ML estimates for known or invented materials (not simulated directly)

With ML-DFT (r2SCAN), we obtain for BaSc$_4$Se$_6$ in Cmcm a resistivity times mean free path of 35.4 ×10⁻¹⁶ Ω m².

With ML-DFT (r2SCAN), we obtain for Er$_3$Mg$_{20}$Y$_9$ in P$\bar{6}$m2 a resistivity times mean free path of 27.0 ×10⁻¹⁶ Ω m².

Calculations on Al$_6$AuPd$_2$ in C2/m with ML-DFT (r2SCAN) yield a resistivity times mean free path of 16.6 ×10⁻¹⁶ Ω m².

With ML-DFT (r2SCAN), we obtain for Ba3Pt2Si4 in C2/m a resistivity times mean free path of 24.6 ×10⁻¹⁶ Ω m².

With ML-DFT (r2SCAN), we obtain for Ag$_4$Ca$_2$Ga$_5$ in Immm a resistivity times mean free path of 18.3 ×10⁻¹⁶ Ω m².

Calculations on Au$_3$Nb$_8$Sr$_3$ in C2/m with ML-DFT (r2SCAN) yield a resistivity times mean free path of 22.3 ×10⁻¹⁶ Ω m².

Calculations on Ca4Mg3Ag in Pmm2 with ML-DFT (r2SCAN) yield a resistivity times mean free path of 15.3 ×10⁻¹⁶ Ω m².

With ML-DFT (r2SCAN), we obtain for VCu in P4/nmm a resistivity times mean free path of 10.6 ×10⁻¹⁶ Ω m².

Calculations on Co$_4$PdV$_5$ in P4/mmm with ML-DFT (r2SCAN) yield a resistivity times mean free path of 11.4 ×10⁻¹⁶ Ω m².

Calculations on TiCoRh6 in P4/mmm with ML-DFT (r2SCAN) yield a resistivity times mean free path of 8.9 ×10⁻¹⁶ Ω m².

Calculations on SbSn$_4$Sr$_3$ in I4/mcm with ML-DFT (r2SCAN) yield a resistivity times mean free path of 39.2 ×10⁻¹⁶ Ω m².

With ML-DFT (r2SCAN), we obtain for BaCuRhZn in R3m a resistivity times mean free path of 17.0 ×10⁻¹⁶ Ω m².

Calculations on InN$_2$V$_4$Zr in P$\bar{6}$m2 with ML-DFT (r2SCAN) yield a resistivity times mean free path of 25.0 ×10⁻¹⁶ Ω m².

Calculations on Ni$_8$TaY$_8$Zr$_3$ in R$\bar{3}$m with ML-DFT (r2SCAN) yield a resistivity times mean free path of 23.2 ×10⁻¹⁶ Ω m².

Calculations on Au2ZnGa2 in C2/c with ML-DFT (r2SCAN) yield a resistivity times mean free path of 13.6 ×10⁻¹⁶ Ω m².

Calculations on Cu$_6$Th$_5$ in Cmmm with ML-DFT (r2SCAN) yield a resistivity times mean free path of 17.2 ×10⁻¹⁶ Ω m².

Calculations on Cu$_2$Ni$_3$Ti$_2$ in C2/m with ML-DFT (r2SCAN) yield a resistivity times mean free path of 16.0 ×10⁻¹⁶ Ω m².

With ML-DFT (r2SCAN), we obtain for AlPd$_6$SiSr$_2$ in C2/m a resistivity times mean free path of 23.5 ×10⁻¹⁶ Ω m².

Calculations on Cd$_{20}$P$_{13}$Ti$_6$ in P$\bar{6}$ with ML-DFT (r2SCAN) yield a resistivity times mean free path of 70 ×10⁻¹⁶ Ω m².

With ML-DFT (r2SCAN), we obtain for Ga$_2$Mg$_5$Pd$_{20}$Y in Fm$\bar{3}$m a resistivity times mean free path of 13.7 ×10⁻¹⁶ Ω m².

Calculations on Ba2Au3Rh4Sb in P-4m2 with ML-DFT (r2SCAN) yield a resistivity times mean free path of 24.8 ×10⁻¹⁶ Ω m².

With ML-DFT (r2SCAN), we obtain for Ga$_3$PdTa$_2$ in P6$_3$/mmc a resistivity times mean free path of 23.2 ×10⁻¹⁶ Ω m².

With ML-DFT (r2SCAN), we obtain for Mo$_3$Nb$_4$V$_4$ in C2/m a resistivity times mean free path of 8.0 ×10⁻¹⁶ Ω m².

With ML-DFT (r2SCAN), we obtain for As$_2$AuCu$_5$ in R3m a resistivity times mean free path of 18.3 ×10⁻¹⁶ Ω m².

With ML-DFT (r2SCAN), we obtain for Fe$_9$GeNb$_2$ in R$\bar{3}$m a resistivity times mean free path of 20.7 ×10⁻¹⁶ Ω m².

Calculations on CaCuSe$_6$Zr$_2$ in P$\bar{3}$m1 with ML-DFT (r2SCAN) yield a resistivity times mean free path of 43.4 ×10⁻¹⁶ Ω m².

Calculations on Dy$_8$Sr in I4/mmm with ML-DFT (r2SCAN) yield a resistivity times mean free path of 21.9 ×10⁻¹⁶ Ω m².

Calculations on CuLaZn in C2/m with ML-DFT (r2SCAN) yield a resistivity times mean free path of 16.8 ×10⁻¹⁶ Ω m².

With ML-DFT (r2SCAN), we obtain for Mg2Y2In in C2/m a resistivity times mean free path of 24.9 ×10⁻¹⁶ Ω m².

Calculations on Ca$_2$Pt$_3$SeSi$_4$ in I4mm with ML-DFT (r2SCAN) yield a resistivity times mean free path of 16.5 ×10⁻¹⁶ Ω m².

Calculations on AlPdRh$_2$ in P4/mmm with ML-DFT (r2SCAN) yield a resistivity times mean free path of 7.9 ×10⁻¹⁶ Ω m².

With ML-DFT (r2SCAN), we obtain for AsNb$_6$Rh in Pm$\bar{3}$ a resistivity times mean free path of 13.7 ×10⁻¹⁶ Ω m².